Machine-learning estimates, not calculations

estimated HSE06 hybrid DFT predicts that the nitrogen-scandium pair (N_i–Sc_Ga) in wurtzite GaN in P6_3mc has a complex binding energy for Sc_Ga^0 + N_i^0 ⇌ (Sc_Ga-N_i)^0 (positive if bound) of 0.52 eV.
surrogate HSE06 hybrid DFT predicts that the lanthanum-iron pair (La_Al–Fe_Al) in α-Al2O3 has a complex binding energy for EF = Ev + Eg/2 (positive if bound) of 0.31 eV.